Estimated by a model fitted to DFT

Crystal, Symmetry, Case, Theory, Result
ordered Hf0.5Zr0.5O2, Pc, "substitutional Be impurity at the Zr site complexed with a substitutional Sc impurity at the Zr site, chemically ordered alloy", surrogate HSE06 hybrid DFT, binding energy (positive if they attract) (Be_Zr(+1) + Sc_Zr(-1) → Be_Zr–Sc_Zr(0)) 0.96 eV
baddeleyite-type hafnia, -, interstitial Fe atom complexed with an interstitial N atom, surrogate HSE06 hybrid DFT, binding energy (positive if they attract) (Fe_i(+2) + N_i(+2) → Fe_i–N_i(+4)) -0.35 eV
hexagonal lanthana, P-3m1, substitutional Li impurity at the La site complexed with an interstitial N atom, ML-estimated HSE06 hybrid DFT, binding energy (positive if they attract) (Li_La(-2) + N_i(0) → Li_La–N_i(-2)) 0.55 eV
tetragonal tin monoxide, -, substitutional Al impurity at the Sn site complexed with a substitutional Nb impurity at the Sn site, estimated HSE06 hybrid DFT, binding energy (positive if they attract) (Al_Sn(+1) + Nb_Sn(+1) → Al_Sn–Nb_Sn(+2)) -0.17 eV
2H-tungsten disulfide, P6_3/mmc, substitutional Cd impurity at the W site complexed with a substitutional Mo impurity at the W site, ML-predicted HSE06 hybrid DFT, binding energy (positive if they attract) (between neutral defects) 0.03 eV
2H-molybdenum disulphide, P6_3/mmc, substitutional I impurity at the S site complexed with a substitutional P impurity at the Mo site, surrogate HSE06 hybrid DFT, binding energy (positive if they attract) (I_S(+1) + P_Mo(-1) → I_S–P_Mo(0)) 0.77 eV
rhombohedral LAO, R-3c, substitutional As impurity at the Al site complexed with an interstitial vanadium atom, surrogate HSE06 hybrid DFT, binding energy (positive if they attract) (As_Al(-1) + vanadium_i(0) → As_Al–vanadium_i(-1)) 1.34 eV
CuAu-I ordered In0.5Ga0.5As, P-4m2, "substitutional Re impurity at the Ga site complexed with an As monovacancy, chemically ordered alloy", ML-predicted HSE06 hybrid DFT, binding energy (positive if they attract) (Fermi level at mid-gap) 0.33 eV